A fitted model's guesses for real and hypothetical materials

Formula & Space group & Theory & Energy at which direct absorption first reaches 10 per micrometre [eV] \\
\hline
Sr$_{2}$CrAsO$_{6}$ & C2/m & ML-r²SCAN+U shifted to the HSE06 gap & 4.89 \\
Cs$_{2}$USBr$_{5}$ & I4mm & ML-r²SCAN+U+rVV10 shifted to the HSE06 gap & 3.29 \\